Machine-learning estimates, not calculations

ML-r²SCAN+rVV10 run on Na(110)/NaScO2(10-14) (remark: this method failed a lab check: work of separation) finished: interfacial work of separation = 0.31 J m⁻²
ML-r²SCAN+rVV10 run on Fm-3m HfB12(110) on I-42d CuAlS2(110) (remark: this method failed a lab check: work of separation) finished: interfacial work of separation = 2.08 J m⁻²
ML-r²SCAN+rVV10 run on Pd3Sn(110)/XeF4(10-2) (remark: this method failed a lab check: work of separation) finished: interfacial work of separation = 3.68 J m⁻²
ML-r²SCAN+rVV10 run on VIr3(100)/Cu2ZnSnS4(100) (remark: this method failed a lab check: work of separation) finished: interfacial work of separation = 3.23 J m⁻²
ML-r²SCAN+rVV10 run on K(100)/GeS(001) (remark: this method failed a lab check: work of separation) finished: interfacial work of separation = 0.79 J m⁻²
ML-r²SCAN+rVV10 run on AlB2(10-12)/fcc Co(111) finished: interfacial work of separation = 3.9 J m⁻²
ML-r²SCAN+rVV10 run on Fm-3m ScB12(110) on Pm-3m TmTl(110) finished: interfacial work of separation = 3.15 J m⁻²
ML-r²SCAN+rVV10 run on Ti5Al2C3(0001)/YSi(001) finished: interfacial work of separation = 2.71 J m⁻²
ML-r²SCAN+rVV10 run on LaZn5(11-21)/SrPd2(111) finished: interfacial work of separation = 2.15 J m⁻²
ML-r²SCAN+rVV10 run on Au(111)/BaAg5(10-10) finished: interfacial work of separation = 2.05 J m⁻²
ML-r²SCAN+rVV10 run on WB2(0001)/CoGa(110) finished: interfacial work of separation = 4.65 J m⁻²
ML-r²SCAN+rVV10 run on Nb4O5(101)/Y3Ge4(001) finished: interfacial work of separation = 2.41 J m⁻²